Approximate values from a learned model (not simulated directly)

Formula, Space group, Functional, Result
YMg3ZrZn4Cu12, "P3m1, no. 156", ML-r²SCAN, plasma frequency 3.9 eV
LaBGeGa, F-43m, ML-r²SCAN, plasma frequency 5.2 eV
Zr2CoNi2Pt3, "P4/mbm, no. 127", ML-r²SCAN, plasma frequency 2.8 eV
RbTi6Cr2TcN4, "Immm, no. 71", ML-r²SCAN, plasma frequency 2.6 eV
ScTiCoRu, "F-43m, no. 216", ML-r²SCAN, plasma frequency 3.4 eV
VRh6Ir, R-3m, ML-r²SCAN, plasma frequency 5.7 eV
Ir3Sn4Ga, "Pmma, no. 51", ML-r²SCAN, plasma frequency 4.0 eV
LaCe7SiIr3Ru, "P-6m2, no. 187", ML-r²SCAN, plasma frequency 1.7 eV
La2ScAg3Sn4, P-4m2, ML-r²SCAN, plasma frequency 2.7 eV
Ni2Pd6Ga, "C2/m, no. 12", ML-r²SCAN, plasma frequency 4.2 eV
Mg2Au3Zn2, "C2/m, no. 12", ML-r²SCAN, plasma frequency 7.1 eV
LuNi2As3, I4/mmm, "an ML model of the bands' velocities (r2SCAN, with PBEsol's spin-orbit correction)", plasma energy in r2SCAN 4.3 eV
HfNbRu2, "I-43d, no. 220", ML-r²SCAN, plasma frequency 4.1 eV
Sr3Ag9In2, "Immm, no. 71", ML-r²SCAN, plasma frequency 4.2 eV
LaY6Zr2, "P-6m2, no. 187", ML-r²SCAN, plasma frequency 2.1 eV
Zn3Cu2Rh2Au4, "Pnma, no. 62", ML-r²SCAN, plasma frequency 4.4 eV